# Approximate values from a learned model for materials that may not exist (not simulated directly)

We ran ML-r2SCAN+rVV10 on a NiTe$_{2}$ contact to WS$_{2}$ monolayer and found that its W$_{ad}$ (unrelaxed) is 0.29 J/m². We ran ML-r2SCAN+rVV10 on a Cd (10$\bar{1}$0) contact to MoSSe monolayer (Se side down) and found that its W$_{ad}$ (unrelaxed) is 0.43 J/m². When an IrTe$_{2}$ contact to PtTe$_{2}$ monolayer is calculated with ML-r2SCAN+rVV10, the W$_{ad}$ (unrelaxed) is 0.53 J/m². We ran ML-r2SCAN+rVV10 on a NbSe$_{2}$ contact to MoSe$_{2}$ monolayer and found that its W$_{ad}$ (unrelaxed) is 0.32 J/m². We ran ML-r2SCAN+rVV10 on a Ru (0001) contact to arsenene monolayer and found that its W$_{ad}$ (unrelaxed) is 2.04 J/m². When a Rh (110) contact to ZrS$_{2}$ monolayer is calculated with ML-r2SCAN+rVV10, the W$_{ad}$ (unrelaxed) is 2.37 J/m². We ran ML-r2SCAN+rVV10 on a TiTe$_{2}$ contact to WSSe monolayer (S side down) and found that its W$_{ad}$ (unrelaxed) is 0.27 J/m². We ran ML-r2SCAN+rVV10 on monolayer PbI2 on ZrN(100) and found that its W$_{ad}$ (unrelaxed) is 1.53 J/m².